# Approximate values from a learned model for known or invented materials (not first-principles results)

ML-r2SCAN+rVV10 run on orthorhombic osmium diphosphide (101) deposited on indium monoselenide (0001) (P6₃/mmc) (remark: this method failed a lab check) finished: separation work = 0.53 J/m2
an ML model of the study of a defect (r2SCAN+rVV10, against HSE06's band edges) run on NiO₂ (space group P3̄m1), Mg-on-Ni substitution (remark: further charges may be stable) finished: formation energy of the defect with the Fermi level at mid-gap, under growth conditions that favour it = 2.93 eV
ML-r2SCAN run on Cu₃Cd₃Zr₂Se₈ (space group C2/m) finished: bulk elastic modulus = 58 GPa
ML-r2SCAN run on amorphous W56Zr44 oxide (remark: a learned potential made the glass) finished: static k value = 13.6